{"compound": "trigonal MnSc₂O₄", "space_group": "P3̄m1", "method": "ML-DFT (r2SCAN)", "predicted energy band gap [eV]": 2.10}
{"compound": "cubic InCuRb₂Cl₆", "space_group": "Fm3̄m", "method": "ML-r2SCAN+rVV10", "predicted energy band gap [eV]": 0.13}
{"compound": "cubic NbC(100)/cubic Ta(100) interface", "method": "ML-r2SCAN+rVV10", "remark": "this method failed a lab check", "work of separation W_sep [J m-2]": 4.38}
{"compound": "Ge₀.₃₁₂₅Si₀.₆₈₇₅/InP heterojunction (substrate: ZnSe(001))", "method": "ML-HSE06 + spin-orbit coupling", "remark": "this method failed a lab check", "ΔEc (InP relative to Si₀.₆₈₇₅Ge₀.₃₁₂₅) [eV]": 0.19}
{"compound": "orthorhombic LiLaC₂O₆", "space_group": "Pmc2₁", "method": "ML-DFT (r2SCAN)", "remark": "without LO-TO splitting", "highest Γ-point phonon frequency [1/cm]": 1566}
{"compound": "FeSn2TaO8", "space_group": "Cmmm", "method": "ML-r2SCAN+U", "mh* [m0]": 1.97}
{"compound": "hexagonal AgInBa₂Sb₂", "space_group": "P6̄m2", "method": "ML-r2SCAN+rVV10", "shear modulus [GPa]": 24.3}
{"compound": "In3SbS4", "space_group": "P-1", "method": "ML-HSE06+D3", "predicted energy band gap [eV]": 1.34}